(021)-oriented orthorhombic Y₂Ni₃Si₅ surface (Ibam); ML-r2SCAN; work function: 4.2 eV
NdZr2Nb6GeAs2 (Cm), (010) surface; ML-r2SCAN; work function: 3.6 eV